Calculated results with some random noise added

Within approximate HSE06 hybrid DFT, a substitutional B impurity at the Si site complexed with a C monovacancy (B_Si–V_C) in 4H-SiC is found to have a (+/0) defect level above the top of the valence band of 1.93 eV.